Machine-learning estimates, not calculations

* diamond cubic Si (space group Fd-3m), interstitial Co with Au substituting for Si as its nearest neighbour: surrogate HSE06 energy lowering upon pairing, Au_Si(-1) + Co_i(0) → Au_Si–Co_i(-1) 1.36 eV